Estimates, from a fitted model

ML-estimated elastic constant C44 [GPa]
Sr₈Ti₁₁N₂₀ | 62
Ta₀.₇Cr₀.₃ | 76
Sc₀.₀₁Ti₀.₉₉B₁.₉₇ | 260
Mn₀.₉₈Zn₀.₀₁Ca₀.₀₀₇Pb₀.₀₀₃CO₃ | 44
PbS₂ | 30
CeScTa₃Bi₃O₁₅ | 62
CdCl1.6Br0.4 | 7.8
B₀.₉O₀.₁ | 190
Fe₂YB₂C | 75
ZrIn (P63/mmc) | 68
Ni₀.₂Pd₀.₈ | 90
TiNbS | 100
TaMnB | 220
SrSb₆O₁₀ | 20
CoTe3 | 47
Br₆Cs₂S | 8
Mg₀.₉₉Mn₀.₀₁O₂H₂ | 22
Fe₂Cu₀.₄₂Ni₀.₅₈O₄ | 69
Fe₀.₄₁Co₀.₅₉ | 130
Zr₅AlSn₂.₇In₀.₃ | 67
AgBr₀.₉₂Cl₀.₀₈ | 7.1
NiHg₀.₉₅Se₀.₀₅ (P4/mmm) | 51
GaOF | 62
Ti₀.₃₃V₀.₆₇ | 31